Estimates, from a fitted model

For each compound: ML-estimated bandgap [electronvolts]; ML-estimated enthalpy of formation [eV per atom]; ML-estimated static relative permittivity; ML-estimated coefficient of linear thermal expansion [10⁻⁶ K⁻¹]; ML-estimated thermal conductivity k [W/(m K)]
Sn0.3Pb0.7Te: 0.12 -0.35 460 21 1.78
ErScO3: 5.87 -3.94 23 9 2.78
Rb2NaTbCl6: 6.56 -2.44 7.1 32 0.87
Sr8Zn3Mo2W3O24: 2.86 -2.69 24 11 2.26
Cs2.76Rb0.24ErCl6: 6.76 -2.48 6.6 33 0.62
Cu2MnSbSe4: 1.19 -0.38 14 8 1.65
RbAsS2: 2.41 -0.74 10 33 1.19
BaCuTeO: 0.80 -1.58 15 17 3.75